{"formula": "Sr3BiBr3", "sg": "I4132", "case": "neutral Br vacancy, Br-rich", "xc": "ML-r2SCAN+rVV10", "total moment difference (final − initial) [μ_B]": 1.06}
{"formula": "Mo₃Co₅", "sg": "P4/mmm", "xc": "ML-r2SCAN meta-GGA", "imaginary part of the dielectric constant at a wavelength of 633 nm": 31.3}
{"formula": "Sr2Si", "sg": "Pnma", "case": "P on Si's site, in the growth that favours it most", "xc": "ML-r2SCAN with HSE06 band edges", "remark": "further charges may be stable", "formation energy at the VBM for charge state 0 [eV]": 0.32}
{"formula": "HgBeS2", "sg": "P-4m2", "case": "Be on Hg's site, in the growth that favours it most", "xc": "ML-r2SCAN with HSE06 band edges", "remark": "further charges may be stable", "formation energy at the VBM for charge state +2 [eV]": 0.69}
{"formula": "ThFeReGe3O2", "sg": "P4/mmm", "case": "(102) surface", "xc": "ML-r2SCAN meta-GGA", "scalar surface stress ½ Tr f (positive if tensile) [N/m]": 1.09}
{"formula": "AgNi₂La₃", "sg": "P4/mmm", "xc": "ML-r2SCAN meta-GGA", "interband imaginary permittivity ε″ at 1.25 eV": 17.7}
{"formula": "Ba2Ag2OSF2", "sg": "P4mm", "xc": "ML-r2SCAN meta-GGA", "estimated volume deformation potential of the band gap a_V [eV]": -2.24}
{"formula": "Sn₂MnY₆S₁₄", "sg": "P3", "xc": "ML-r2SCAN meta-GGA", "minimum lattice thermal conductivity κ_min [W/(m K)]": 0.729}
{"formula": "ZnBeSi₂As₄", "sg": "I-4", "case": "calculated at 300 K", "xc": "ML-r2SCAN meta-GGA", "volumetric specific heat at constant volume [MJ/(m³ K)]": 1.76}
{"formula": "Pt₄NiCoCr₂Al₄Hf₄", "sg": "Cmm2", "xc": "ML-r2SCAN meta-GGA", "color coordinate L*": 76.5}
{"formula": "CsAl3(W2O5)3(WO3)2", "sg": "P-62c", "xc": "ML-r2SCAN shifted to the HSE06 gap", "n(E ⊥ c) at 589 nm": 2.56}
{"formula": "ReCo₄VAl₂", "sg": "Immm", "xc": "ML-r2SCAN meta-GGA", "net spin moment [μ_B/atom]": 0.613}
{"formula": "BaSiTeO₆", "sg": "P312", "case": "(11-20) slab, from the bulk band edges", "xc": "ML-r2SCAN meta-GGA", "EA [eV]": 3.40}
{"formula": "Ag₃In₈Sc₁₅Y₃Ba", "sg": "P4/mmm", "xc": "ML-r2SCAN meta-GGA", "interband imaginary permittivity ε″ at 0.5 eV": 48}
{"formula": "AlNaS₂", "sg": "R-3m", "xc": "ML-r2SCAN+rVV10", "pressure derivative of the band gap [meV/GPa]": 10}
{"formula": "YMo", "sg": "Imm2", "xc": "ML-r2SCAN meta-GGA", "average sound velocity [km s⁻¹]": 2.73}